Estimates, from a fitted model

Columns: ML-estimated thermal conductivity [W/(m K)]; ML-estimated modulus of elasticity [GPa]; ML-estimated formation enthalpy [eV atom⁻¹]; ML-estimated volume modulus [GPa]
CuCo0.34Sn1.66S4 = 1.13, 74, -0.51, 67
Ba₄GdB₃O₁₀ [Cm] = 1.52, 90, -3.2, 83
Ca₄.₉₇Nd₀.₀₃P₃S₁₂F = 1.19, 53, -1.6, 44.6
strontium oxide (SrO₃) = 1.72, 80, -1.6, 70
Na₃P₃N₄ = 6.4, 110, -0.70, 70
chromium gold iodide (Cr₂Au₃I₁₅) = 0.66, 21, -0.26, 15.4
Cu2MnSe3 [Imm2] = 6.0, 47, -0.37, 59
As₂Ag = 3.97, 63, 0.01, 65
Sc0.09Al0.91N = 12.1, 270, -1.7, 193
calcium terbium gadolinium oxide (Ca₄Tb₃GdO₁₀) = 1.54, 160, -3.6, 123
arsenic oxytrifluoride = 2.14, 27, -2.0, 14.4
Cs2Pb(SO4)2 = 0.91, 39, -1.8, 31.3
bismuth neodymium selenide (BiNdSe₃) = 0.69, 63, -1.2, 54
sodium silver telluride (NaAg₅Te₃) = 0.223, 30, -0.28, 40.2
Tl₃PS₃ = 0.451, 17, -0.39, 21.0
AlGaBi2O6 = 2.13, 120, -2.0, 100
AlCuSeO = 2.36, 90, -1.5, 89
terbium samarium nitride (Tb₀.₉₉Sm₀.₀₁N) = 8.6, 270, -1.8, 173
lithium tin oxide (Li₂SnO₂) [P2₁2₁2₁] = 3.22, 64, -1.8, 34.6
BaSiSeS₂ = 0.95, 37, -1.6, 28.3
OS = 4.33, 16, -0.9, 9.1
Sr4NdB3O10 = 1.42, 100, -3.2, 85
rubidium cobalt oxide (RbCoO₂) = 5.2, 72, -1.5, 62
BaAsFe = 2.14, 66, -0.73, 48.1
SiTe₃As = 0.95, 39, -0.11, 32.5
Zn0.72Be0.28Se [F-43m] = 5.8, 90, -0.9, 72
Y₄Sc₂Ge₆O₂₁ = 3.69, 150, -2.9, 151
La5Cu6.33Se6.93Si0.07O4 = 1.51, 90, -1.9, 75
silver rubidium iodide (AgRbI₂) = 0.329, 16, -1.0, 14.6
NaNdAs₄O₁₂ = 2.85, 90, -2.0, 75
beryllium ruthenium chromium oxide (BeRu₁.₉₈Cr₀.₀₂O₄) = 9.5, 190, -1.6, 214
Tl0.19Ge0.81 = 12.8, 60, 0.07, 59